| Crystal | Functional | Remark | Hole barrier from the first layer into the second [eV] |
|---|---|---|---|
| In0.9375Al0.0625As0.875Sb0.125/In0.4375Ga0.5625As0.4375Sb0.5625 heterojunction, pseudomorphic on Zn0.0625Cd0.9375Te(110) | ML-HSE06 + spin-orbit coupling | this method failed a lab check | -0.3 |
| CdTe/Hg0.625Cd0.375Te heterojunction, pseudomorphic on MgTe(110) | ML-HSE06 + spin-orbit coupling | this method failed a lab check | -0.3 |
| GaAs0.3125Sb0.6875/InAs heterojunction, pseudomorphic on Zn0.25Cd0.75Se(001) | ML-HSE06 + spin-orbit coupling | this method failed a lab check | 0.4 |
| InAs0.5P0.5/AlAs0.5Sb0.5 heterojunction, pseudomorphic on InAs(001) | ML-HSE06 + spin-orbit coupling | this method failed a lab check | -0.1 |
| Al0.5625Ga0.4375N/In0.0625Ga0.9375N heterojunction, pseudomorphic on AlN(0001) | ML-HSE06 + spin-orbit coupling | this method failed a lab check | -0.7 |
| In0.4375Ga0.5625As/Hg0.25Zn0.4375Cd0.3125S heterojunction, pseudomorphic on InP(001) | ML-HSE06 + spin-orbit coupling | this method failed a lab check | 1.0 |
| In0.5Ga0.5Sb/In0.375Al0.625Sb heterojunction, pseudomorphic on InAs(001) | ML-HSE06 + spin-orbit coupling | this method failed a lab check | 0.3 |
| In0.4375Ga0.5625As/In0.25Al0.75As heterojunction, pseudomorphic on InP(110) | ML-HSE06 + spin-orbit coupling | this method failed a lab check | 0.3 |
| In0.3125Al0.6875As0.3125P0.6875/MgS0.9375Te0.0625 heterojunction, pseudomorphic on GaAs(001) | ML-HSE06 + spin-orbit coupling | this method failed a lab check | 1.3 |
| In0.1875Ga0.8125As0.25Sb0.75/In0.875Ga0.125As0.875Sb0.125 heterojunction, pseudomorphic on GaSb(001) | ML-HSE06 + spin-orbit coupling | this method failed a lab check | 0.4 |
| GaAs/Al0.875Si0.125 heterojunction, pseudomorphic on GaP(001) | ML-HSE06 + spin-orbit coupling | this method failed a lab check | 0.7 |
| InAs0.875Sb0.125/Al0.5625Ga0.4375Sb on In0.3125Al0.6875Sb(001) | ML-HSE06 + spin-orbit coupling | this method failed a lab check | -0.2 |
| Al0.625Ga0.375As0.125P0.875/In0.3125Al0.6875P heterojunction, pseudomorphic on GaAs(001) | ML-HSE06 + spin-orbit coupling | this method failed a lab check | 0.2 |
| Ge/Si0.96875Sn0.03125 heterojunction, pseudomorphic on GaAs(110) | ML-HSE06 + spin-orbit coupling | this method failed a lab check | 0.5 |
| Si0.25Ge0.75/Si0.0625Ge0.9375 on Si0.25Ge0.75(001) | ML-HSE06 + spin-orbit coupling | this method failed a lab check | -0.2 |
| GaAs/Al0.875Ga0.125P0.625Sb0.375 heterojunction, pseudomorphic on In0.3125Al0.6875P(001) | ML-HSE06 + spin-orbit coupling | this method failed a lab check | 0.0 |